These calculated values have been blurred a little, so none is exact.

With the approximate r²SCAN functional, the binding energy of the complex (positive if bound) for (Mg_Ga-V_P)[+2] formed from Mg_Ga[-1] + V_P[+3] for the complex formed by substitutional magnesium on the gallium site and a phosphorus-site vacancy in cubic GaP (remark: v_P can rearrange into a lower defect) works out to about 1.25 eV.
[approximate r²SCAN] The (0/-1) CTL above the VBM for the complex formed by oxygen on a lattice site and phosphorus on a lattice site in cubic diamond (C) is 2.07 eV.
Density functional theory with approximate r²SCAN+rVV10 with HSE06 band edges puts the ΔE_v (film relative to the substrate) for cubic SiC2N4(110) on top of trigonal La2O2S(01-11) at about -0.97 eV.
Turning to antimony replacing germanium or silicon at the interface between the Ge layer and the Si0.25Ge0.75(001) substrate (1.59×10¹⁴/cm²) (remark: the alloy is an ordered stand-in), the approximate HSE segregation energy from bulk Si0.25Ge0.75 amounts to about -0.03 eV.
Q: What is the approximate HSE metastable (+2/+1) CTL below the CBM for substitutional carbon on the oxygen site in α-Al2O3? A: 5.3 eV.
